# Properties predicted by machine learning for known or invented materials

ML-r2SCAN predicts that As2 Ca2 Sr1 (P-3m1) has a shear modulus of 23.5 GPa.